Crystal	Theory	Remark	Threshold shift [V]
amorphous SiO2/HfO2 interface modified by an oxide layer of 50 at.% Ga and 50 at.% Mo on a cation basis	ML-DFT (r2SCAN)	a learned potential made the glass; this method failed a lab check; the HfO2 is largely crystalline	-0.018
amorphous SiO2/HfO2 interface modified by an oxide layer of 50 at.% Gd and 50 at.% Ho on a cation basis	ML-DFT (r2SCAN)	a learned potential made the glass; this method failed a lab check; the HfO2 is largely crystalline	-0.389
amorphous SiO2/HfO2 interface modified by an oxide layer of 75 at.% Bi and 25 at.% Eu on a cation basis	ML-DFT (r2SCAN)	a learned potential made the glass; this method failed a lab check; the HfO2 is largely crystalline	-0.700
amorphous SiO2/HfO2 interface modified by an oxide layer of 75 at.% Eu and 25 at.% V on a cation basis	ML-DFT (r2SCAN)	a learned potential made the glass; this method failed a lab check; the HfO2 is largely crystalline	-0.337
amorphous SiO2/HfO2 interface modified by an oxide layer of 75 at.% Sc and 25 at.% Ac on a cation basis	ML-DFT (r2SCAN)	a learned potential made the glass; this method failed a lab check; the HfO2 is largely crystalline	-0.286
amorphous SiO2/HfO2 with an oxide layer of 50% P and 50% Tm	ML-DFT (r2SCAN)	a learned potential made the glass; this method failed a lab check; the HfO2 is largely crystalline	-0.274
amorphous SiO2/HfO2 interface modified by an oxide layer of 50 at.% Bi and 50 at.% La on a cation basis	ML-DFT (r2SCAN)	a learned potential made the glass; this method failed a lab check; the HfO2 is largely crystalline	-0.713
amorphous SiO2/HfO2 interface modified by an oxide layer of 50 at.% Eu and 50 at.% Nb on a cation basis	ML-DFT (r2SCAN)	a learned potential made the glass; this method failed a lab check; the HfO2 is largely crystalline	-0.236
amorphous SiO2/HfO2 interface modified by an oxide layer of 75 at.% Zr and 25 at.% La on a cation basis	ML-DFT (r2SCAN)	a learned potential made the glass; this method failed a lab check; the HfO2 is largely crystalline	-0.257
stack with a mixed oxide of germanium (50%) and vanadium (50%) between amorphous SiO2 and amorphous HfO2 at a coverage of 3.6×10¹⁴ cations/cm²	ML-DFT (r2SCAN)	a learned potential made the glass; this method failed a lab check; the HfO2 is largely crystalline	-0.179
amorphous SiO2/HfO2 interface modified by an oxide layer of 75 at.% Mo and 25 at.% Po on a cation basis	ML-DFT (r2SCAN)	a learned potential made the glass; this method failed a lab check; the HfO2 is largely crystalline	-0.629
amorphous SiO2/HfO2 with an oxide layer of 50% Ce and 50% Gd	ML-DFT (r2SCAN)	a learned potential made the glass; this method failed a lab check; the HfO2 is largely crystalline	-0.475
amorphous SiO2/HfO2 interface modified by an oxide layer of 75 at.% Be and 25 at.% B on a cation basis	ML-DFT (r2SCAN)	a learned potential made the glass; this method failed a lab check; the HfO2 is largely crystalline	0.077
a-SiO2/TaO_x/a-HfO2 (3.6×10¹⁴ Ta atoms/cm² in the interlayer)	ML-DFT (r2SCAN)	a learned potential made the glass; this method failed a lab check; the HfO2 is largely crystalline	-0.220
stack with a mixed oxide of lanthanum (50%) and vanadium (50%) between amorphous SiO2 and amorphous HfO2 at a coverage of 3.6×10¹⁴ cations/cm²	ML-DFT (r2SCAN)	a learned potential made the glass; this method failed a lab check; the HfO2 is largely crystalline	-0.386
amorphous SiO2/HfO2 interface modified by an oxide layer of 75 at.% Ag and 25 at.% Ba on a cation basis	ML-DFT (r2SCAN)	a learned potential made the glass; this method failed a lab check; the HfO2 is largely crystalline	-1.099
amorphous SiO2/HfO2 with an oxide layer of 75% Eu and 25% Tl	ML-DFT (r2SCAN)	a learned potential made the glass; this method failed a lab check; the HfO2 is largely crystalline	-0.618
amorphous SiO2/HfO2 with an oxide layer of 75% Eu and 25% Ge	ML-DFT (r2SCAN)	a learned potential made the glass; this method failed a lab check; the HfO2 is largely crystalline	-0.363
a-SiO2/PoO_x/a-HfO2 (3.6×10¹⁴ Po atoms/cm² in the interlayer)	ML-DFT (r2SCAN)	a learned potential made the glass; this method failed a lab check; the HfO2 is largely crystalline	-0.844
amorphous SiO2/HfO2 interface modified by an oxide layer of 75 at.% P and 25 at.% La on a cation basis	ML-DFT (r2SCAN)	a learned potential made the glass; this method failed a lab check; the HfO2 is largely crystalline	-0.541
amorphous SiO2/HfO2 interface modified by an oxide layer of 75 at.% V and 25 at.% Nb on a cation basis	ML-DFT (r2SCAN)	a learned potential made the glass; this method failed a lab check; the HfO2 is largely crystalline	-0.245
amorphous SiO2/HfO2 interface modified by an oxide layer of 75 at.% La and 25 at.% Sr on a cation basis	ML-DFT (r2SCAN)	a learned potential made the glass; this method failed a lab check; the HfO2 is largely crystalline	-0.815
amorphous SiO2/HfO2 with an oxide layer of 75% Nb and 25% Li	ML-DFT (r2SCAN)	a learned potential made the glass; this method failed a lab check; the HfO2 is largely crystalline	-0.434
a-SiO2/NdO_x/a-HfO2 (3.6×10¹⁴ Nd atoms/cm² in the interlayer)	ML-DFT (r2SCAN)	a learned potential made the glass; this method failed a lab check; the HfO2 is largely crystalline	-0.574